Approximate values from a learned model for real and hypothetical materials (not calculations).

crystal, space group, functional, result
Ca4HfNb8N12, I4mm, ML-DFT (r2SCAN), intraband plasma frequency 3.67 eV
Y3Rh2Al4, C2/m, ML-DFT (r2SCAN), intraband plasma frequency 3.07 eV
In3Cu4Ge4BiTe7, P21/m, "ML-r2SCAN+rVV10, from the Fermi surface", directionally averaged Drude plasma energy 1.58 eV
BaAlIn12Ag2Sn, P-31m, ML-DFT (r2SCAN), intraband plasma frequency 5.16 eV
WPtSi4, Amm2, ML-DFT (r2SCAN), intraband plasma frequency 3.04 eV
SrAu5, F-43m, ML-DFT (r2SCAN), intraband plasma frequency 4.35 eV
Cu2Pt9In, Cmmm, ML-DFT (r2SCAN), intraband plasma frequency 5.04 eV
SrEr2Sc3Ni2Au2, P42/nnm, ML-DFT (r2SCAN), intraband plasma frequency 2.90 eV